Estimated by a model fitted to DFT

ML-r2SCAN+rVV10 run on tetragonal Cu₂ZnGeS₄(001) with a cubic NdZn(100) overlayer (remark: this method failed a lab check: work of separation) finished: interfacial work of separation = 2.7 J/m^2
ML-r2SCAN+rVV10 run on trigonal SrZn₂P₂(0001) with a hexagonal ScTe(101̄3) overlayer (remark: this method failed a lab check: work of separation) finished: interfacial work of separation = 1.3 J/m^2